Crystal; Functional; Remark; Result
Sr0.5Pb0.5SnO3/Sr0.5Ca0.5Sn0.25Ti0.75O3 on KNbO3(001); an ML model of a dielectric-dependent hybrid + spin-orbit coupling; this method failed a lab check; valence-band offset (Sr0.5Pb0.5SnO3 minus Sr0.5Ca0.5Sn0.25Ti0.75O3) 0.63 eV
BaHf0.5Ti0.5O3/LaAl0.25Sc0.75O3 heterojunction grown on KTaO3(001); an ML model of a dielectric-dependent hybrid + spin-orbit coupling; this method failed a lab check; valence-band offset (BaHf0.5Ti0.5O3 minus LaAl0.25Sc0.75O3) -0.14 eV
PbTiO3/Sr0.5Pb0.5SnO3 heterojunction grown on Ba0.5Pb0.5HfO3(001); an ML model of a dielectric-dependent hybrid + spin-orbit coupling; this method failed a lab check; valence-band offset (PbTiO3 minus Sr0.5Pb0.5SnO3) 0.70 eV
K0.5Na0.5TaO3/KTaO3 heterojunction grown on YInO3(001); an ML model of a dielectric-dependent hybrid + spin-orbit coupling; this method failed a lab check; valence-band offset (K0.5Na0.5TaO3 minus KTaO3) -0.01 eV
Ba0.5Pb0.5ZrO3/PbZrO3 heterojunction grown on KNbO3(001); an ML model of a dielectric-dependent hybrid + spin-orbit coupling; this method failed a lab check; valence-band offset (Ba0.5Pb0.5ZrO3 minus PbZrO3) -0.07 eV
Y0.5Bi0.5LuO3/Ba0.5Sr0.5Hf0.25Sn0.75O3 heterojunction grown on KTa0.75Nb0.25O3(001); an ML model of a dielectric-dependent hybrid + spin-orbit coupling; this method failed a lab check; valence-band offset (Y0.5Bi0.5LuO3 minus Ba0.5Sr0.5Hf0.25Sn0.75O3) 1.87 eV
La0.5Y0.5GaO3/KNbO3 heterojunction grown on Sr0.5Pb0.5SnO3(001); an ML model of a dielectric-dependent hybrid + spin-orbit coupling; this method failed a lab check; valence-band offset (La0.5Y0.5GaO3 minus KNbO3) -0.29 eV
Ca0.5Pb0.5Zr0.5Hf0.5O3/YScO3 heterojunction grown on LaGaO3(001); an ML model of a dielectric-dependent hybrid + spin-orbit coupling; this method failed a lab check; valence-band offset (Ca0.5Pb0.5Zr0.5Hf0.5O3 minus YScO3) 1.08 eV
KTaO3/SrSnO3 on SrTiO3(001); an ML model of a dielectric-dependent hybrid + spin-orbit coupling; this method failed a lab check; valence-band offset (KTaO3 minus SrSnO3) 0.40 eV
PbTiO3/AgNb0.25Sb0.75O3 heterojunction grown on NaTaO3(001); an ML model of a dielectric-dependent hybrid + spin-orbit coupling; this method failed a lab check; valence-band offset (PbTiO3 minus AgNb0.25Sb0.75O3) 0.67 eV
NaSbO3/PbGeO3 heterojunction grown on Y0.5Bi0.5Ga0.25Lu0.75O3(001); an ML model of a dielectric-dependent hybrid + spin-orbit coupling; this method failed a lab check; valence-band offset (NaSbO3 minus PbGeO3) -1.36 eV
K0.5Ag0.5TaO3/BaTiO3 heterojunction grown on PbZr0.5Ti0.5O3(001); an ML model of a dielectric-dependent hybrid + spin-orbit coupling; this method failed a lab check; valence-band offset (K0.5Ag0.5TaO3 minus BaTiO3) -0.11 eV